ML-r²SCAN predicts that CsTbMo2O8 in P2/c has a VB1–VB2 splitting of 0.003 eV. ML-r²SCAN+rVV10 predicts that RaGa6Te10S3 in Cc has a VB1–VB2 splitting of 0.012 eV. ML-r²SCAN+rVV10 gives K3La2ScSe6 in C2/m a VB1–VB2 splitting of 0.001 eV. ML-r²SCAN predicts that OsCS in P21/c has a VB1–VB2 splitting of 0.007 eV. ML-r²SCAN predicts that KCr2RhO8 in C2/m has a VB1–VB2 splitting of 0.370 eV. ML-r²SCAN predicts that La2CuInS5 in Cmc21 has a VB1–VB2 splitting of 0.016 eV. ML-r²SCAN+rVV10 gives Cs4USnPdS8 in I4 a VB1–VB2 splitting of 0.085 eV. ML-r²SCAN predicts that Ba3Sc2(SeO3)6 in R-3c has a VB1–VB2 splitting of 0.000 eV. ML-r²SCAN+rVV10 gives Rb2LiAlP3 in P4/mbm a VB1–VB2 splitting of 0.056 eV. ML-r²SCAN+rVV10 gives Sn4Te3PbS2 in R3m a VB1–VB2 splitting of 0.524 eV. ML-r²SCAN predicts that K2CdH4 in Pnma has a VB1–VB2 splitting of 0.003 eV. ML-r²SCAN+rVV10 predicts that C12H13N5O5 in P21 has a VB1–VB2 splitting of 0.001 eV.